Predictions of a model fitted to DFT for real and hypothetical materials (not first-principles results):

With ML-r2SCAN+rVV10 with HSE06 band edges, we obtain for the SiO2 (101) [P41212]/Zn3Mo2O9 (001) interface, lattice match 2 a valence offset (film less substrate) of -1.06 eV. With ML-r2SCAN+rVV10 with HSE06 band edges, we obtain for P-3m1 MgCl2(0001) on Aea2 Si2CN4(100) a valence offset (film less substrate) of -1.60 eV. With ML-r2SCAN+rVV10 with HSE06 band edges, we obtain for the Na3OCl (100)/rhombohedral BaTiO3 (11-20) interface a valence offset (film less substrate) of 0.75 eV. With ML-r2SCAN+rVV10 with HSE06 band edges, we obtain for Fm-3m K2SnCl6(110) on Pm-3m BaSnO3(100), fit 2 a valence offset (film less substrate) of -1.57 eV. Calculations on the KPrS2 (10-14)/Ba3V2O8 (01-12) interface with ML-r2SCAN+rVV10 with HSE06 band edges (remark: 4f levels left out) yield a valence offset (film less substrate) of 2.39 eV. Calculations on the Cu3NbSe4 (110)/Lu2O3 (110) interface with ML-r2SCAN+rVV10 with HSE06 band edges yield a valence offset (film less substrate) of 1.80 eV. Calculations on the KF (100)/AlAs (110) interface with ML-r2SCAN+rVV10 with HSE06 band edges yield a valence offset (film less substrate) of -4.02 eV. Calculations on the NdSe2 (100)/PbS (100) interface with ML-r2SCAN+rVV10 with HSE06 band edges (remark: 4f levels left out) yield a valence offset (film less substrate) of -0.23 eV.